# Estimates from a network trained on simulations for possibly hypothetical materials (not calculations)

cubic rubidium bismuth oxide Rb<sub>3</sub>BiO<sub>3</sub> (P2<sub>1</sub>3, cubic), 300 K; ML-r²SCAN+rVV10; phonon thermal conductivity for a grain size of 100 nm: 0.6 W m⁻¹ K⁻¹
orthorhombic YOS (Cmce, orthorhombic), 300 K; ML-r2SCAN meta-GGA; phonon thermal conductivity for a grain size of 100 nm: 5 W m⁻¹ K⁻¹
triclinic Na<sub>3</sub>Mg(CO<sub>3</sub>)<sub>2</sub>Br (P-1, triclinic), 300 K; ML-r2SCAN meta-GGA; phonon thermal conductivity for a grain size of 100 nm: 1.3 W m⁻¹ K⁻¹
trigonal Gd<sub>2</sub>O<sub>2</sub>S (gadolinium oxysulfide) (P-3m1, trigonal), 300 K; ML-r2SCAN meta-GGA; phonon thermal conductivity for a grain size of 100 nm: 8 W m⁻¹ K⁻¹
orthorhombic MgGe<sub>2</sub>O<sub>5</sub> (Cmc2<sub>1</sub>, orthorhombic), 300 K; ML-r2SCAN meta-GGA; phonon thermal conductivity for a grain size of 100 nm: 5 W m⁻¹ K⁻¹
ordered inverse spinel zinc orthotitanate, 300 K; ML-r2SCAN meta-GGA; phonon thermal conductivity for a grain size of 100 nm: 3.0 W m⁻¹ K⁻¹
cubic Mg<sub>2</sub>NH (Fd-3m, cubic), 300 K; ML-r2SCAN meta-GGA; phonon thermal conductivity for a grain size of 100 nm: 7 W m⁻¹ K⁻¹
monoclinic Al<sub>5</sub>Cd<sub>2</sub>Te<sub>3</sub>S<sub>12</sub> (Cm, monoclinic), 300 K; ML-r2SCAN meta-GGA; phonon thermal conductivity for a grain size of 100 nm: 1.2 W m⁻¹ K⁻¹
orthorhombic cerium zirconium oxide Ce<sub>3</sub>Zr<sub>5</sub>O<sub>16</sub> (C222, orthorhombic), 300 K; ML-r2SCAN meta-GGA; phonon thermal conductivity for a grain size of 100 nm: 2.9 W m⁻¹ K⁻¹
monoclinic Ba<sub>2</sub>Cu(PO<sub>4</sub>)<sub>2</sub> (C2/m, monoclinic), 300 K; ML-r2SCAN meta-GGA; phonon thermal conductivity for a grain size of 100 nm: 2.4 W m⁻¹ K⁻¹
SrPdMoO6 (P312), at 300 K; ML-r2SCAN meta-GGA; phonon thermal conductivity for a grain size of 100 nm: 3.0 W m⁻¹ K⁻¹
triclinic Na<sub>6</sub>Ca<sub>5</sub>Ce<sub>3</sub>Se<sub>13</sub>S (P-1, triclinic), 300 K; ML-r2SCAN meta-GGA; phonon thermal conductivity for a grain size of 100 nm: 1.4 W m⁻¹ K⁻¹